Crystal & Space group & Functional & Hole mass [m_e] \\
\hline
H$_9$C$_{14}$N$_6$Cl$_{11}$O$_{11}$ & C2/m & ML-r2SCAN+rVV10 & 9.6 \\